Rough figures, taken from calculations and perturbed at random.

The approximate r2SCAN result for the vacancy–solute binding energy (positive values indicate attraction) of Mg migration by the vacancy mechanism in Ru (P63/mmc, hcp, on Ru's site, paired with a vacancy of Ru) is about 0.28 eV.
The approximate r2SCAN lowest total energy found for defects 4.36 Å apart minus that of the nearest pair in the +4 charge state for S on C's site next to S on C's site in 4H-SiC (P63mc) (remark: S_C–S_C(+4) may not be converged) is -0.70 eV.
Approximate HSE06 pairing energy for neutral defects (> 0 is attractive) for a scandium–lithium defect pair (Sc_Al–Li_Al) in 2H-aluminum nitride: -0.21 eV.
Density functional theory with approximate r²SCAN+rVV10 with HSE06 band edges puts the VBM of MoTe2 relative to Li2CeN2 for the MoTe2 (0001) [P63/mmc]/Li2CeN2 (0001) [P-3m1] heterojunction at about -0.27 eV.
Approximate r²SCAN+rVV10 with HSE06 band edges puts the CBM of GeBi2Te4 relative to BiTeI for the 2D heterostructure GeBi2Te4/BiTeI at about 0.33 eV.
The approximate r2SCAN number for the partitioning energy (bulk In0.5Al0.5P minus bulk In0.5Ga0.5P) of substitutional Se on the P site at the In0.5Al0.5P/In0.5Ga0.5P(001) interface (1.55×10¹⁴ per cm²) is 0.1 eV.
Based on approximate r2SCAN, the interface segregation energy with respect to a bulk-like site in Al0.5Ga0.5As for substitutional Mn on the Al or Ga site at the Al0.5Ga0.5As/GaAs(001) heterointerface (1.56×10¹⁴ per cm²) is estimated at about 0.0 eV.
For F_i at the Si0.5Ge0.5/Ge(001) heterointerface (1.55×10¹⁴ per cm²) (remark: the alloy is an ordered stand-in), approximate HSE06 gives the transfer energy from bulk Ge to bulk Si0.5Ge0.5 as about -0.1 eV.
The approximate r²SCAN+rVV10 with HSE06 band edges result for the Schottky barrier Φp of an YSi2 (10-10) [P6/mmm]/CdSnP2 (100) [I-42d] Schottky contact (remark: this method failed a lab check: a barrier's change between two metals on one substrate) is about 0.74 eV.
The approximate dielectric-dependent hybrid + spin-orbit coupling data give the VBM of PbHfO3 relative to PbZr0.75Sn0.25O3 for a PbHfO3/PbZr0.75Sn0.25O3 heterostructure on a (001) PbZr0.75Sn0.25O3 substrate as about -0.03 eV.
If approximate HSE06 is used for Si in place of Ge at the interface of GaAs on Ge(001) (1.55×10¹⁴ per cm²), the resulting interfacial segregation energy (Ge bulk reference) is -0.1 eV.
The entry for the 2D heterostructure MoSSe/MoSe2 records the approximate r²SCAN+rVV10 with HSE06 band edges CBM of MoSSe relative to MoSe2 as about 0.55 eV.
Within the approximate r²SCAN+rVV10 with HSE06 band edges approximation, the VBM of CaNb2O4 relative to GeO2 for the CaNb2O4 (010) [Pbcm]/GeO2 (10-10) [P3121] heterojunction takes the value about 2.82 eV.
The approximate HSE06 pairing energy for (C_O–V_O) (q = -3) from C_O (q = -2) + V_O (q = -1) (> 0 is attractive) for a vacancy–carbon defect pair (V_O–C_O) in α-alumina (#167) (remark: the host may rearrange around C_O–v_O(-3); a lower state of C_O–v_O(-3) may be missing) is 0.27 eV.
Modelling interstitial platinum diffusion in 3C-silicon carbide (neutral charge state) with approximate r2SCAN, one finds that the migration barrier for 3D diffusion is 2.38 eV.
